Rough figures, taken from calculations and perturbed at random

Within approximate HSE06, B on Si's site next to a vacancy of N in β-Si3N4 (P63/m) (remark: B_Si–v_N(-2) has rearranged away from the named sites; B_Si–v_N(-4) can rearrange into a lower defect; the host may rearrange around B_Si–v_N(-4); B_Si–v_N(-4) may not be converged) is found to have a thermodynamic charge transition level (-2/-4) from the valence band of 5.51 eV.
In on Hf's site next to a vacancy of O in monoclinic HfO2 was studied in approximate HSE06, where its transition level above valence band (+1/-1) equals 3.57 eV.
Fe on Ga's site next to Si on Ga's site in β-Ga2O3 (C2/m) was studied in approximate HSE06, where its position of the +1/0 level above the VBM equals 3.21 eV.
Within approximate HSE06, a complex of Mg in place of one Si atom and O at a C site in 4H-SiC is found to have a ε(0/-1) referenced to the valence band edge of 2.46 eV.
Within approximate HSE06, Sr on La's site next to interstitial H in rhombohedral LaAlO3 is found to have a E(+1/0) − E_VBM of 0.26 eV.
Within approximate HSE06, a Ga interstitial beside substitutional Al on the Ga sublattice in hexagonal GaN (remark: Al_Ga–Ga_i(+3) has rearranged away from the named sites; the host may rearrange around Al_Ga–Ga_i(+1)) is found to have a location of ε(+3/+1) above the valence band edge of 2.02 eV.
A nearest-neighbor pair of a Cr atom at an interstitial site and substitutional In on the Si sublattice in silicon was studied in approximate HSE06, where its transition level above valence band (+1/0) equals 0.38 eV.
Al replacing a Si atom in sinoite (Si2N2O) was studied in approximate HSE06, where its E(+1/0) − E_VBM equals -0.19 eV.
Within approximate HSE06, the nearest-neighbour pair of Nb at a site normally held by Mo and the P-on-S substitution in 2H-MoS2 is found to have a -1/-2 thermodynamic level (from VBM) of 0.83 eV.
Within approximate HSE06, the V_Ca-F_i pair in fluorite CaF2 is found to have a transition level above valence band (0/-1) of 1.43 eV.
Cl substituting for O next to substitutional Zn on the Cu sublattice in Cu2O (Pn-3m) was studied in approximate HSE06 (remark: Cl_O–Zn_Cu(+2) is lower with its parts further apart), where its +2/+1 thermodynamic level (from VBM) equals -0.25 eV.
The nearest-neighbour configuration of a single Mg atom replacing Hf and the W-on-Hf substitution in HfZrO4 (Pc) (an ordered alloy) was studied in approximate HSE06, where its -2/-3 level, VBM-referenced equals 4.5 eV.
The nearest-neighbour configuration of a single Si atom replacing Zr and the Y_Zr substitutional defect in monoclinic ZrO2 (P21/c) was studied in approximate HSE06, where its 0/-1 level relative to the VBM equals 1.35 eV.
Within approximate HSE06, the nearest-neighbour configuration of the Be-on-C substitution and an extra C atom between lattice sites in diamond (remark: Be_C–C_i(0) has rearranged away from the named sites) is found to have a ε(0/-2) − E_V of 4.26 eV.
A single Ti atom replacing Mg and an interstitial H atom side by side in rock-salt MgO was studied in approximate HSE06, where its energy of the +2/+1 transition above the valence band top equals 3.71 eV.
The H_i defect next to Cl at a site normally held by Te in zinc-blende ZnTe was studied in approximate HSE06 (remark: the host may rearrange around Cl_Te–H_i(-2); at or just beyond a band edge in HSE06), where its location of ε(0/-2) above the valence band edge equals 2.26 eV.
Within approximate HSE06, a nearest-neighbor pair of Y substituting for Ti and Y in place of one Ti atom in anatase TiO2 (I41/amd) (remark: the host may rearrange around Y_Ti–Y_Ti(+1)) is found to have a ε(+1/0) above the valence band maximum of 0.78 eV.
Within approximate HSE06, N substituting for As next to a H_i interstitial in zinc-blende GaAs is found to have a thermodynamic charge transition level (+1/0) from the valence band of 1.16 eV.
The Si_Ga substitutional defect next to the V_O defect in crystalline InGaZnO4, with Ga and Zn ordered in rows was studied in approximate HSE06, where its transition level for +3/+1 relative to the VBM equals 1.97 eV.
Within approximate HSE06, yttrium replacing an aluminum atom paired with zirconium at an aluminum site in α-Al2O3 (R-3c) (remark: some electrons of Y_Al–Zr_Al(-2) may be the host's own; some electrons of Y_Al–Zr_Al(-3) may be the host's own) is found to have a location of ε(-2/-3) above the valence band edge of 8.03 eV.